Machine-learning estimates, not calculations

Calculations on the ThRh₃ (111) [Pm-3m]/BN (0001) [P6₃/mmc] interface with surrogate r2SCAN+rVV10 (remark: this method failed a lab check: work of separation) yield an interface separation energy of 0.6 J m⁻².

Calculations on the Ga₂O₃ (100) [C2/m]/CuFeO₂ (01-12) [R-3m] interface with surrogate r2SCAN+rVV10 yield an interface separation energy of 1.8 J m⁻².

With surrogate r2SCAN+rVV10, we obtain for the InP (110) [F-43m]/Na₂S₅ (110) [Pnma] interface an interface separation energy of 0.4 J m⁻².

Calculations on the Na (100) [Im-3m]/CdS (100) [F-43m] interface with surrogate r2SCAN+rVV10 (remark: this method failed a lab check: work of separation) yield an interface separation energy of 1.6 J m⁻².

Calculations on the Ta₅Si₃ (101) [I4/mcm]/SrSb₂O₆ (10-11) [P-31m] interface with surrogate r2SCAN+rVV10 (remark: this method failed a lab check: work of separation) yield an interface separation energy of 2.7 J m⁻².

With surrogate r2SCAN+rVV10, we obtain for Fd-3m Bi2Ir2O7(111) on Fm-3m HfO2(111) (remark: this method failed a lab check: work of separation) an interface separation energy of 2.4 J m⁻².

Calculations on the TiGa₃ (001) [I4/mmm]/NbIr₃ (110) [Pm-3m] interface with surrogate r2SCAN+rVV10 yield an interface separation energy of 4.9 J m⁻².

With surrogate r2SCAN+rVV10, we obtain for the TaB₂ (0001) [P6/mmm]/Hf₂Si (101) [I4/mcm] interface an interface separation energy of 4.4 J m⁻².

Calculations on Pnma Ru2Si(001) on P63/mmc YSF(0001) with surrogate r2SCAN+rVV10 (remark: this method failed a lab check: work of separation) yield an interface separation energy of 0.6 J m⁻².

With surrogate r2SCAN+rVV10, we obtain for R-3m PdCoO2(0001) on Cmcm Pd3S(111) an interface separation energy of 3.3 J m⁻².

Calculations on the YZn (100) [Pm-3m]/Mo (110) [Im-3m] interface with surrogate r2SCAN+rVV10 yield an interface separation energy of 3.7 J m⁻².

With surrogate r2SCAN+rVV10, we obtain for P4/mmm FePt(100) on Fd-3m ZrW2(100) an interface separation energy of 5.1 J m⁻².

Calculations on the NbRu (101) [P4/mmm]/LiBr (110) [Fm-3m] interface with surrogate r2SCAN+rVV10 (remark: this method failed a lab check: work of separation) yield an interface separation energy of 0.8 J m⁻².

Calculations on Pm-3m Pd3Sn(111) on P-6m2 ZrTe(10-11) with surrogate r2SCAN+rVV10 yield an interface separation energy of 2.6 J m⁻².

Calculations on the NdHg (111) [Pm-3m]/IrSi (010) [Pnma] interface with surrogate r2SCAN+rVV10 yield an interface separation energy of 3 J m⁻².

With surrogate r2SCAN+rVV10, we obtain for R-3m HgIn(10-14) on R-3 CaSnO3(01-12) (remark: this method failed a lab check: work of separation) an interface separation energy of 0.9 J m⁻².

With surrogate r2SCAN+rVV10, we obtain for Ru(0001) on HfSi2(111) (C49 structure) (remark: this method has passed no lab check, and failed one on pairs that react) a work of interfacial separation per unit area of 4.8 J m⁻².

Calculations on the TiO₂ (100) [P4₂/mnm]/AgInSe₂ (101) [I-42d] interface with surrogate r2SCAN+rVV10 yield an interface separation energy of 0.4 J m⁻².

With surrogate r2SCAN+rVV10, we obtain for the InPO₄ (112) [Cmcm]/KCl (100) [Fm-3m] interface an interface separation energy of 0.4 J m⁻².

With surrogate r2SCAN+rVV10, we obtain for Al₃Sc (111) on top of CaWO₄ (112) (remark: this method failed a lab check: a work of adhesion's change between two substrates) a work of interfacial separation per unit area of 0.9 J m⁻².

Calculations on the CoSn (10-10) [P6/mmm]/BaS₃ (100) [P-42₁m] interface with surrogate r2SCAN+rVV10 (remark: this method failed a lab check: work of separation) yield an interface separation energy of 1.6 J m⁻².

Calculations on the Pt₂B (0001) [P6₃/mmc]/Mn₂Au (103) [I4/mmm] interface with surrogate r2SCAN+rVV10 yield an interface separation energy of 3.6 J m⁻².

Calculations on the FePt (100) [P4/mmm]/CaCd₂Sb₂ (0001) [P-3m1] interface with surrogate r2SCAN+rVV10 (remark: this method failed a lab check: work of separation) yield an interface separation energy of 2.1 J m⁻².

With surrogate r2SCAN+rVV10, we obtain for the ZrO₂ (110) [Fm-3m]/LiZnP (110) [F-43m] interface an interface separation energy of 1.1 J m⁻².